ML-r2SCAN with HSE06 band edges gives a scandium-on-magnesium antisite in MgS14Sc6Si2 (P3) (remark: further charges may be stable) a (0/1+) charge transition level above the VBM of 2.45 eV.
ML-r2SCAN with HSE06 band edges predicts that nitrogen substituting for oxygen in salt of tartar (C2/c) (remark: further charges may be stable) has a (0/1+) charge transition level above the VBM of 0.21 eV.